# A fitted model's guesses (not simulated directly)

formula, symmetry, system, functional, remark, formation energy with Fermi level in mid gap [eV]
rhombohedral ScGa3O6, #148, "Tm_Sc, in the growth that favours it most", ML-r²SCAN with HSE06 band edges, further charges may be stable, 0.61